Estimates for ideal, clean interfaces

## Fm-3m ZrO2(110) on Cmcm InI(010)
ML-estimated r2SCAN+rVV10 results
work of interfacial separation: 0.66 J/m^2

## ThRh3 (100)/TaGe2 (0001) interface
ML-estimated r2SCAN+rVV10 results
work of interfacial separation: 4.54 J/m^2

## LaZn (100)/Hf5Te4 (110) interface
ML-estimated r2SCAN+rVV10 results
work of interfacial separation: 1.46 J/m^2

## F-43m CuI(110) on Pm-3m BaSnO3(100)
ML-estimated r2SCAN+rVV10 results
work of interfacial separation: 0.7 J/m^2

## Fe3Al (111)/Fe (110) interface
ML-estimated r2SCAN+rVV10 results
work of interfacial separation: 4.4 J/m^2

## hexagonal NbN (10-12)/KO (010) interface
ML-estimated r2SCAN+rVV10 results
remark: this method failed a lab check: work of separation
work of interfacial separation: 3.62 J/m^2

## Ag2F (01-11)/NaBr (100) interface
ML-estimated r2SCAN+rVV10 results
remark: this method failed a lab check: work of separation
work of interfacial separation: 0.49 J/m^2

## Au (001) on a La2O3 (0001) (A-type sesquioxide type) substrate
ML-estimated r2SCAN+rVV10 results
remark: this method failed a lab check: a work of adhesion's change between two substrates
work of separation (WoS): 0.87 J/m^2

## PtCoO2 (01-12)/ScNiSb (110) interface
ML-estimated r2SCAN+rVV10 results
remark: this method failed a lab check: work of separation
work of interfacial separation: 2.95 J/m^2

## Pb (001) on a BiOCl (001) (matlockite type) substrate
ML-estimated r2SCAN+rVV10 results
remark: this method failed a lab check: a work of adhesion's change between two substrates
work of separation (WoS): 0.33 J/m^2

## V6Si5 (011)/Ho (10-10) interface
ML-estimated r2SCAN+rVV10 results
work of interfacial separation: 3.24 J/m^2

## hexagonal C (0001)/V2O5 (001) interface
ML-estimated r2SCAN+rVV10 results
remark: this method failed a lab check: work of separation
work of interfacial separation: 0.32 J/m^2